| Compound | Space group | System | Theory | Remark | Transition level ε(+/0) measured from the VBM [eV] |
|---|---|---|---|---|---|
| YNiSe₃ | P2₁/c | V_Ni defect | ML-r2SCAN with HSE06 band edges | further charges may be stable | 0.26 |
| Cu₆NbVTe₈ | P-42m | I_Te defect | ML-r2SCAN+rVV10 with HSE06 band edges | further charges may be stable | 0.57 |
| Lu₇Tl₂₄BiO₄₈ | P2₁/c | N_O defect | ML-DFT-HSE06 | further charges may be stable | 0.67 |
| RbTmO₂ | R-3m | Zr_Tm defect | ML-r2SCAN with HSE06 band edges | further charges may be stable; 4f levels left out | 4.73 |
| GaIn₂As₃ | Cc | Asᵢ defect | ML-DFT-HSE06 | further charges may be stable | 0.59 |
| LuNbO₄ | I4₁/a | Cr_Nb defect | ML-DFT-HSE06 | further charges may be stable | 1.58 |
| MgSeO4 | Cmcm | interstitial H | ML-r2SCAN with HSE06 band edges | further charges may be stable | 3.56 |
| SrYAgTe₃ | P2₁/m | V_Te defect | ML-DFT-HSE06 | further charges may be stable | 0.52 |
| SrY₂S₄ | Fd-3m | Na_S defect | ML-DFT-HSE06 | further charges may be stable | 3.14 |
| monoclinic CaGa₂O₄ | - | Si_Ga defect | ML-DFT-HSE06 | further charges may be stable | 4.98 |
| Ca₂Mg₂P₆N₁₂O | P-1 | Pm_Ca defect | ML-r2SCAN with HSE06 band edges | further charges may be stable; 4f levels left out | 4.44 |
| MgGaGeAs₃ | Cc | Asᵢ defect | ML-r2SCAN+rVV10 with HSE06 band edges | further charges may be stable | 0.58 |
| Ag₂O | Pn-3m | Sr_Ag defect | ML-DFT-HSE06 | further charges may be stable | 0.99 |
| CuInS₂ | I-42d | Hᵢ defect | ML-DFT-HSE06 | further charges may be stable | 1.16 |
| ScCuO₂ | C2/m | Cuᵢ defect | ML-r2SCAN with HSE06 band edges | further charges may be stable | 2.55 |
| Ag₂CdGeS₄ | Pmn2₁ | Ti_Ge defect | ML-r2SCAN with HSE06 band edges | further charges may be stable | 0.01 |
| Bi₂Se₂S | R3m | Hᵢ defect | ML-DD-RSH-CAM | further charges may be stable | 1.03 |
| SrYF₅ | C2/c | Y_Sr defect | ML-r2SCAN with HSE06 band edges | further charges may be stable | 8.36 |
| K₂BaMgSb₂ | Pmc2₁ | O_Sb defect | ML-r2SCAN+rVV10 with HSE06 band edges | further charges may be stable | 0.87 |
| Ge₂SiAs₃ | C2/m | Se_As defect | ML-DFT-HSE06 | further charges may be stable | 1.05 |
| Ca₆Sb₂AsP | P2₁/c | H_Ca defect | ML-r2SCAN+rVV10 with HSE06 band edges | further charges may be stable | 0.68 |
| Dy₂ZnSe₄ | Pnma | Zr_Dy defect | ML-DD-RSH-CAM | further charges may be stable; 4f levels left out | 2.17 |
| GdCoO₃ | R-3c | V_Co defect | ML-r2SCAN with HSE06 band edges | further charges may be stable | 0.81 |
| BaSe | Fm-3m | Seᵢ defect | ML-DD-RSH-CAM | further charges may be stable | 0.68 |
| AlSiTcGe₆ | P2₁/c | Geᵢ defect | ML-DFT-HSE06 | further charges may be stable | 0.52 |
| SrNb₂O₆ | P2₁/c | Liᵢ defect | ML-DD-RSH-CAM | further charges may be stable | 5.25 |
| MgZn2S3 | Imm2 | Cr on Mg's site | ML-DFT-HSE06 | further charges may be stable | 1.03 |
| Sb₂Te₃ | C2/m | I_Te defect | ML-DFT-HSE06 | further charges may be stable | 0.52 |
| MgAgScTe₂Se | Cmcm | vanadium at the tellurium position | ML-DD-RSH-CAM | further charges may be stable | 0.27 |
| Lu2WO6 | P212121 | F on O's site | ML-r2SCAN with HSE06 band edges | further charges may be stable | 3.95 |
| Mg₅CdS₆ | C2/m | Y_Cd defect | ML-DFT-HSE06 | further charges may be stable | 3.04 |